Q: What does ML-r²SCAN+rVV10 give for the (012) surface of CsTa2V2GaSe8 (space group P2/m)?
A: The E_surf is 0.32 J m-2.

Task: estimate the ML-hybrid DFT (HSE06) result for Ba6SeSN2 (space group P-1).
Answer: predicted bandgap energy 0.00 eV

Q: What does ML-DFT (r2SCAN) give for the titanium beryllium silicide Ti3Be7Si2 (space group Pm)?
A: The Drude plasma energy ħΩ_p is 3.24 eV.

Task: estimate the ML-DFT (r2SCAN) result for the Ni_Ti + Ti_Ni antisite pair in nickel hafnium titanium oxide NiHfTiO5 (space group Pnma) (charge: 0).
Answer: formation energy of a close antisite pair 1.22 eV

Task: estimate the ML-DFT (r2SCAN) result for the (10-10) surface plane of sodium tantalum telluride NaTaTe2 (space group P63/mmc).
Answer: ionization energy 3.91 eV

Q: What does ML-r²SCAN+rVV10 with HSE06 band edges give for Fm-3m NbN(100) on P4/nmm BaZrN2(001) (remark: this method failed a lab check)?
A: The n-type barrier height is 0.82 eV.

Q: What does ML-DFT (r2SCAN) give for a (10-2)-oriented intermetallic FeNi6Zn3 surface (space group P21/m)?
A: The oxygen adsorption energy calculated with the r²SCAN functional is -0.25 eV.

Task: estimate the ML-r²SCAN+U result for Ca2Si3O7 (space group C2/m).
Answer: G 48.2 GPa

Q: What does ML-DFT (r2SCAN) give for c-BN (001) covered by CoSi?
A: The interfacial energy is 4.41 J m-2.

Q: What does ML-hybrid DFT (HSE06) give for InZn8GaAl10S24 (space group P1)?
A: The predicted bandgap energy is 2.85 eV.

Q: What does ML-DFT (r2SCAN) give for the (210) surface of OsO2 (space group P42/mnm)?
A: The work function is 5.19 eV.

Q: What does ML-r²SCAN+rVV10 on a learned potential's paths give for Cd migration by the interstitial mechanism in Zn2Cd3SeS4 (space group R-3m) (charge: 2, path: the easiest)?
A: The activation energy for migration is 0.35 eV.

Task: estimate the ML-DFT (r2SCAN) result for a neutral O vacancy in MgCu2O3 (space group Pmmn) (O-rich).
Answer: E_f 3.04 eV

Task: estimate the ML-r²SCAN+rVV10 with HSE06 band edges result for γ-Bi2MoO6 (100) on top of cubic GaSb (110).
Answer: valence-band edge of Bi2MoO6 above that of GaSb -3.08 eV

Task: estimate the ML-DFT (r2SCAN) result for ZnO (0001) covered by Ti3Cu4.
Answer: interfacial energy -3.01 J m-2

Task: estimate the ML-hybrid DFT (HSE06) result for AuCrSnTe5 (space group Pm).
Answer: predicted bandgap energy 0.00 eV